Estimates for ideal, clean interfaces

| Crystal | Theory | Remark | Work of separation W$_{sep}$ [J m-2] |
|---|---|---|---|
| ZrRu (110) [Pm$\bar{3}$m]/Pd$_2$Si (10$\bar{1}$0) [P$\bar{6}$2m] | surrogate r2SCAN+rVV10 | - | 3.88 |
| BiOCl (001) [P4/nmm]/BaTe$_3$ (001) [P$\bar{4}$2$_1$m] | surrogate r2SCAN+rVV10 | - | 0.19 |
| Ni (111) [Fm$\bar{3}$m]/Sr$_2$NBr (0001) [R$\bar{3}$m] | surrogate r2SCAN+rVV10 | this method failed a lab check: work of separation | 0.54 |
| Fm-3m Au(110) on Fm-3m DyH2(110) | surrogate r2SCAN+rVV10 | - | 2.57 |
| RbLuSe$_2$ (0001) [R$\bar{3}$m]/Ba$_2$ZnSb$_2$ (011) [Ibam] | surrogate r2SCAN+rVV10 | - | 0.22 |
| Ag (100) [Fm$\bar{3}$m]/LaOCl (001) [P4/nmm] | surrogate r2SCAN+rVV10 | this method failed a lab check: work of separation | 0.46 |
| C (0001) [P6$_3$/mmc]/TaSi$_2$ (10$\bar{1}$0) [P6$_4$22] | surrogate r2SCAN+rVV10 | - | 0.9 |
| TiNb$_3$O$_6$ (10$\bar{1}$1) [R$\bar{3}$]/SrCN$_2$ (01$\bar{1}$2) [R$\bar{3}$m] | surrogate r2SCAN+rVV10 | - | 1.51 |
| LiGa (100) [Fd$\bar{3}$m]/TaRu (101) [P4/mmm] | surrogate r2SCAN+rVV10 | - | 2.81 |
| V$_2$O$_5$ (001) [P2$_1$/m]/SrY$_2$O$_4$ (100) [Pnma] | surrogate r2SCAN+rVV10 | - | 0.83 |
| FePt (100) [P4/mmm]/ZnSnSb$_2$ (110) [I$\bar{4}$2d] | surrogate r2SCAN+rVV10 | this method failed a lab check: work of separation | 2.47 |
| Pt$_3$Si (110) [C2/m]/ZrIr$_3$ (100) [Pm$\bar{3}$m] | surrogate r2SCAN+rVV10 | - | 4.66 |
| Ta (110)/WSi$_2$ (001) interface | surrogate r2SCAN+rVV10 | this method has passed no lab check, and failed one on pairs that react | 4.6 |
| Ti$_2$AlN (0001) [P6$_3$/mmc]/Ta (111) [Im$\bar{3}$m] | surrogate r2SCAN+rVV10 | - | 4.17 |
| P21/m HfS3(001) on Pnma SnS(100) | surrogate r2SCAN+rVV10 | - | 0.34 |
| Pr$_2$O$_3$ (0001) [P$\bar{3}$m1]/AgI (110) [F$\bar{4}$3m] | surrogate r2SCAN+rVV10 | - | 0.37 |